Estimates from a network trained on simulations for real and hypothetical materials:

ML-r²SCAN gives NiPd2Mg2 in Ibam a ρ(300 K) of 8 μΩ-cm. ML-PBEsol+SOC predicts that BaMnSbPd$_2$ in P1, No. 1 has a ρ(300 K) of 70 μΩ-cm. ML-r²SCAN predicts that Ti6SiGeC4 in P63/mmc has a ρ(300 K) of 25 μΩ-cm. ML-GGA-PBEsol predicts that Sc$_5$Ni$_{31}$P$_{10}$ in I4/mmm, No. 139 has a ρ(300 K) of 56 μΩ-cm.